Learned estimates of DFT results for materials that may not exist (not simulated directly)

When Br at the Se position (Br_Se) in PtSnSe (Pca2_1, #29) is calculated with ML-DFT-HSE06 (remark: further charges may be stable), the (0/-1) CTL below the CBM is 0.01 eV.
When N at the O position (N_O) in Ag2Zr(SeO3)2F2 (Cmce, #64) is calculated with ML-DD-RSH-CAM (remark: further charges may be stable), the (0/-1) CTL below the CBM is 3.06 eV.
We ran ML-DFT-HSE06 on C at the Al position (C_Al) in aluminium nitride (P6_3mc, #186) (remark: further charges may be stable) and found that its (0/-1) CTL below the CBM is 1.54 eV.
When Ni on Ga's site in Ga4As3P (P-43m) is calculated with ML-r2SCAN with HSE06 band edges (remark: further charges may be stable), the (0/-1) CTL below the CBM is 1.36 eV.
We ran ML-DFT-HSE06 on a vacant Sb site (Va_Sb) in YNbCo2Sb2 (Pmn2_1, #31) (remark: further charges may be stable) and found that its (0/-1) CTL below the CBM is 0.39 eV.
When a vacant S site (Va_S) in AgAlSiS4 (I-4, #82) is calculated with ML-DD-RSH-CAM (remark: further charges may be stable), the (0/-1) CTL below the CBM is 1.44 eV.
When Y vacancy in YLa2In3Se6 (C2/m) is calculated with ML-DFT-HSE06 (remark: further charges may be stable), the (0/-1) CTL below the CBM is 1.25 eV.
When Mg at the Al position (Mg_Al) in orthorhombic aluminium molybdate is calculated with ML-r2SCAN with HSE06 band edges (remark: further charges may be stable), the (0/-1) CTL below the CBM is 4.29 eV.
We ran ML-DD-RSH-CAM on a vacant Cu site (Va_Cu) in Cu2ZnSiTe4 (I-42m, #121) (remark: further charges may be stable) and found that its (0/-1) CTL below the CBM is 1.09 eV.
We ran ML-r2SCAN with HSE06 band edges on N at the O position (N_O) in lead(II) carbonate (Pnma, #62) (remark: further charges may be stable) and found that its (0/-1) CTL below the CBM is 2.79 eV.
We ran ML-r2SCAN with HSE06 band edges on Ce on the B site (Ce_B) in KCeO(BO3) (Ccc2, #37) (remark: further charges may be stable) and found that its (0/-1) CTL below the CBM is 0.38 eV.
When Li at the Ca position (Li_Ca) in Ba3CaSi2 (Ibam, #72) is calculated with ML-r2SCAN with HSE06 band edges (remark: further charges may be stable), the (0/-1) CTL below the CBM is 0.33 eV.